Machine-learning estimates, not calculations

Compound	Functional	Remark	Work of separation [J/m²]
I41md TaP(001) on Fm-3m RbBr(100)	ML-estimated r2SCAN+rVV10	this method failed a lab check: work of separation	0.66
cubic MgAg (110) grown on fcc Ni (110)	ML-estimated r2SCAN+rVV10	-	2.87
Im-3m V(111) on P63/mmc Ti(0001)	ML-estimated r2SCAN+rVV10	-	4.37
cubic TmAu (111) grown on cubic LaPd₃ (100)	ML-estimated r2SCAN+rVV10	-	3.35
R3m CsGeI3(11-20) on P4/nmm PrOCl(001)	ML-estimated r2SCAN+rVV10	-	0.19
trigonal Pr₂O₃ (0001) grown on orthorhombic YF₃ (101)	ML-estimated r2SCAN+rVV10	-	1.17
fcc Pd (111) grown on orthorhombic YGe₃ (001)	ML-estimated r2SCAN+rVV10	-	3.52
Pm-3m LaZn(110) on Pmmn Ag3Sn(100)	ML-estimated r2SCAN+rVV10	-	1.87
C2/m Nb2Se(100) on P213 PtAl(111)	ML-estimated r2SCAN+rVV10	-	2.43
P63/mmc Zr3Al3C5(0001) on I4/m Nb21S8(100)	ML-estimated r2SCAN+rVV10	-	2.72
P63/mmc Tm(0001) on P42/nmc ZrO2(101)	ML-estimated r2SCAN+rVV10	this method failed a lab check: work of separation	2.48
cubic Nb₃Pt (100) grown on cementite-type Cr₃C (011)	ML-estimated r2SCAN+rVV10	-	5.23
Pm-3m TbHg(110) on I-42d AgGaSe2(101)	ML-estimated r2SCAN+rVV10	this method failed a lab check: work of separation	1.75
fcc Al (110) grown on tetragonal TlInSe₂ (100)	ML-estimated r2SCAN+rVV10	this method failed a lab check: work of separation	0.5
hexagonal LaGa₂ (0001) grown on antifluorite Rh₂P (111)	ML-estimated r2SCAN+rVV10	-	2.68
fcc Au (110) grown on bcc W (110)	ML-estimated r2SCAN+rVV10	-	3.66
CrB-type TaB (111) grown on monoclinic Ir₄Si₅ (001)	ML-estimated r2SCAN+rVV10	-	3.91
trigonal ZrTe₂ (0001) grown on fcc Pd (100)	ML-estimated r2SCAN+rVV10	-	1.64
cubic HoTe (100) grown on η′-Cu₆Sn₅ (110)	ML-estimated r2SCAN+rVV10	-	1.34
Pm-3m YbHg(111) on Im-3m Cs(100)	ML-estimated r2SCAN+rVV10	-	0.82
tetragonal WB (001) grown on hexagonal ScB₂ (101̄1)	ML-estimated r2SCAN+rVV10	-	4.25
tetragonal Mo₃B₂ (100) grown on orthorhombic SrSn (010)	ML-estimated r2SCAN+rVV10	-	1.84
Fd-3m Bi2Ru2O7(111) on Fm-3m Mg2Sn(111)	ML-estimated r2SCAN+rVV10	this method failed a lab check: work of separation	1.84
fcc Rh (111) grown on orthorhombic IrGe (011)	ML-estimated r2SCAN+rVV10	-	3.53
hexagonal Mo₂GaC (0001) grown on orthorhombic BaPd (010)	ML-estimated r2SCAN+rVV10	-	1.96
R32 Ni3S2(10-11) on Fm-3m Li3Sb(100)	ML-estimated r2SCAN+rVV10	this method failed a lab check: work of separation	1.11
Pm-3m LaB6(111) on P63/mmc MgMoN2(0001)	ML-estimated r2SCAN+rVV10	this method failed a lab check: work of separation	1.93
cubic RbCl (110) grown on orthorhombic Sb₂Se₃ (100)	ML-estimated r2SCAN+rVV10	-	0.19
cubic HfRu (111) grown on trigonal MgBr₂ (0001)	ML-estimated r2SCAN+rVV10	this method failed a lab check: work of separation	0.51
pyrite-type PdSb₂ (110) grown on cubic V₃Ge (110)	ML-estimated r2SCAN+rVV10	-	3.92
TiSi₂ (001) (Cmcm) grown on cubic Ge (111)	ML-estimated r2SCAN+rVV10	this method failed a lab check: work of separation	1.84
AuCu3-type TmIn₃ (111) grown on hexagonal PdTe (0001)	ML-estimated r2SCAN+rVV10	-	2.07